Machine-learning estimates, not calculations

Compound & Functional & Remark & Result \\
\hline
hexagonal MoC(11-20)/fcc Au(100) & surrogate r2SCAN+rVV10 & - & ideal work of separation (W$_{sep}$) 2.96 J m⁻² \\
C15 ScNi$_2$(110)/InSe(0001) [P6$_3$/mmc] & surrogate r2SCAN+rVV10 & this method failed a lab check: work of separation & ideal work of separation (W$_{sep}$) 1.69 J m⁻² \\
Ni(111)/O-terminated PtCoO$_2$(0001) (delafossite type) & surrogate r2SCAN+rVV10 & this method has passed no lab check, and failed one on pairs that react & separation work 3.73 J m⁻² \\
rutile RuO$_2$(100)/GaSe(0001) [P6$_3$/mmc] & surrogate r2SCAN+rVV10 & this method failed a lab check: work of separation & ideal work of separation (W$_{sep}$) 0.36 J m⁻² \\
L12 NbIr$_3$(100)/marcasite-type CuSe$_2$(101) & surrogate r2SCAN+rVV10 & - & ideal work of separation (W$_{sep}$) 3.63 J m⁻² \\
bcc V(110)/monoclinic As$_2$Te$_3$(201) & surrogate r2SCAN+rVV10 & this method failed a lab check: work of separation & ideal work of separation (W$_{sep}$) 3.12 J m⁻² \\
hexagonal Ti(10-10)/trigonal Ti$_3$O(0001) & surrogate r2SCAN+rVV10 & - & ideal work of separation (W$_{sep}$) 4.34 J m⁻² \\
cubic TbHg(100)/TiSi$_2$(111) [Fddd] & surrogate r2SCAN+rVV10 & - & ideal work of separation (W$_{sep}$) 2.8 J m⁻² \\
cubic Ca(100)/hexagonal AlN(10-10) & surrogate r2SCAN+rVV10 & this method failed a lab check: work of separation & ideal work of separation (W$_{sep}$) 1.68 J m⁻² \\
fcc Cu(111)/tetragonal Bi$_2$OS$_2$(001) & surrogate r2SCAN+rVV10 & this method failed a lab check: work of separation & ideal work of separation (W$_{sep}$) 0.92 J m⁻² \\
Re(0001) on Nb2O5(110) (B-type pentoxide structure) & surrogate r2SCAN+rVV10 & this method failed a lab check: a work of adhesion's change between two substrates & separation work 1.71 J m⁻² \\
cubic ScF$_3$(110)/tetragonal PbTiO$_3$(210) & surrogate r2SCAN+rVV10 & - & ideal work of separation (W$_{sep}$) 0.93 J m⁻² \\
cubic NaCl(100)/cubic CsH(100) & surrogate r2SCAN+rVV10 & - & ideal work of separation (W$_{sep}$) 0.2 J m⁻² \\
Sc(0001)/Nb$_2$C(01−12) (anti-CdI2 type) & surrogate r2SCAN+rVV10 & this method has passed no lab check, and failed one on pairs that react & separation work 3.31 J m⁻² \\
rhombohedral RbPrSe$_2$(10-14)/orthorhombic Ca$_3$SiO(100) & surrogate r2SCAN+rVV10 & - & ideal work of separation (W$_{sep}$) 0.67 J m⁻² \\
orthorhombic Ca$_2$SnO$_4$(111)/delafossite CuCrO$_2$(01-12) & surrogate r2SCAN+rVV10 & - & ideal work of separation (W$_{sep}$) 1.4 J m⁻² \\
tetragonal Hf$_5$Te$_4$(110)/cubic ZrMo$_2$(100) & surrogate r2SCAN+rVV10 & - & ideal work of separation (W$_{sep}$) 2.26 J m⁻² \\
cubic ZrB$_{12}$(100)/cubic TbHg(100) & surrogate r2SCAN+rVV10 & - & ideal work of separation (W$_{sep}$) 3.91 J m⁻² \\
Pm-3m SrHg(110) on I4/mmm Pr2O2Te(101) & surrogate r2SCAN+rVV10 & this method failed a lab check: work of separation & ideal work of separation (W$_{sep}$) 0.89 J m⁻² \\
Co(0001)/RuO$_2$(101) (rutile type) & surrogate r2SCAN+rVV10 & this method has passed no lab check, and failed one on pairs that react & separation work 3.03 J m⁻² \\
hcp Os(0001)/cubic LaRu$_2$(100) & surrogate r2SCAN+rVV10 & - & ideal work of separation (W$_{sep}$) 4.12 J m⁻² \\
orthorhombic TiGe$_2$(111)/orthorhombic ScSi(001) & surrogate r2SCAN+rVV10 & - & ideal work of separation (W$_{sep}$) 2.24 J m⁻² \\
cubic BaF$_2$(111)/SiC(110) [F-43m] & surrogate r2SCAN+rVV10 & - & ideal work of separation (W$_{sep}$) 1.17 J m⁻² \\
Fm-3m NdTe(100) on Im-3m Ir3Ge7(110) & surrogate r2SCAN+rVV10 & - & ideal work of separation (W$_{sep}$) 1.63 J m⁻² \\